Compound & Space group & System & Functional & Remark & Result \\
\hline
rhombohedral CaPtF6(01-12)/cubic ZnS(110) stack & - & - & ML-r²SCAN+rVV10 with HSE06 band edges & - & VBO (CaPtF6 − ZnS) -2.70 eV \\
Al & P63/mmc & dilute Si solute & ML-r2SCAN & - & solution energy relative to the elemental solute 0.67 eV \\
Sc2Zn2Sn (101) & P4/mbm & - & ML-r2SCAN & - & surface energy per unit area 1.28 J/m2 \\
Cu6Rh7Ni16 & P-1 & Ni–Rh antisite pair, charge: 0 & ML-r2SCAN & - & ΔE for site exchange of a nearby atom pair -0.24 eV \\
Nb & - & La as a dilute alloying solute & ML-r2SCAN & - & solution energy relative to the elemental solute 2.02 eV \\
MgSc/Al2O3 stack, with 4.5 O/nm² at the interface & - & - & ML-r2SCAN & a learned potential made the glass; this method failed a lab check & effective work function (EWF) 3.26 eV \\
LaYbO3 perovskite & - & - & ML-r2SCAN & - & clamped-ion permittivity ε_∞ computed with the r2SCAN functional 4.43 \\
tetragonal TiAl(110)/MoSi2-type TaNi2(001) interface & - & - & ML-r²SCAN+rVV10 & this method failed a lab check & interface separation energy 4.51 J/m2 \\
Si–N glass (64 at.% Si and 36 at.% N, ρ = 2.854 g/cm³) & - & - & ML-r²SCAN+rVV10 & a learned potential made the glass & Young modulus 192 GPa \\
K2CeCl6 & C2/m & - & ML-HSEsol & - & static dielectric constant 7.1 \\
Ta0.58Hf0.24B0.18 glass & - & - & ML-r2SCAN & a learned potential made the glass; the modulus is about 15% above a fully relaxed glass's & Young modulus 151 GPa \\
β-Al1.5Ga0.5O3/β-Al0.25In0.25Ga1.5O3 on β-Al1.5Ga0.5O3(−201) & - & - & an ML model of a dielectric-dependent hybrid+SOC & this method failed a lab check & VBO (β-Al1.5Ga0.5O3 − β-Al0.25In0.25Ga1.5O3) -0.58 eV \\
hexagonal Sm(0001)/orthorhombic BaPdS2(010) interface & - & - & ML-r²SCAN+rVV10 & this method failed a lab check & interface separation energy 2.34 J/m2 \\
Ni(111)/NaF(110) stack & - & - & ML-r²SCAN+rVV10 with HSE06 band edges & - & n-type Schottky barrier 3.43 eV \\
Zr14SnBi & P-6m2 & - & ML-r2SCAN & - & estimated VBM–CBM gap 0.00 eV \\
BaRhSn5 & P4/mmm & (001) surface & an ML model of the study of adsorption in HSE06 (starting from r²SCAN's structures) & - & energy of oxygen adsorption with the Heyd–Scuseria–Ernzerhof (HSE06) functional 0.25 eV \\
Sc4NiPt5 & C2/m & - & ML-r2SCAN & - & formation energy from the elements -1.11 eV per atom \\
K2HgSnS4 & I-4 & - & ML-r2SCAN & - & rigidity modulus 9.0 GPa \\
YIn/c-BN(110) Schottky contact & - & - & ML-r2SCAN & - & specific interface energy γ_i 2.37 J/m2 \\
HfTa12Ti2C9 & P2/c & - & ML-r2SCAN & - & formation energy from the elements -0.73 eV per atom \\
Zn3BeS4 & I-42m & Al dopant on a Zn site (Al_Zn) & ML-HSE06 & further charges may be stable & E(0/+) - E_VBM 3.79 eV \\
NbP2O7 & P-1 & - & ML-r²SCAN+U & - & rigidity modulus 31.5 GPa \\
HfWCo2Si2 & P-4m2 & temperature: 300 & ML-r2SCAN & - & direction-averaged phonon thermal conductivity of the isotopically pure crystal at room temperature from the Boltzmann transport equation with r2SCAN 24.5 W/(m·K) \\
P-4m2 AlInP2(100) [zincblende (110)] on Pbam PbZrO3(001) & - & - & ML-r²SCAN+rVV10 with HSE06 band edges & - & VBO (AlInP2 − PbZrO3) 1.90 eV \\